ML-r2SCAN meta-GGA gives 4H-SiC(0001) with an Yb overlayer an interface energy E_int of 1.08 J/m2.
ML-r2SCAN meta-GGA gives c-BN(110) with a Zr5Si3 overlayer an interface energy E_int of 3.21 J/m2.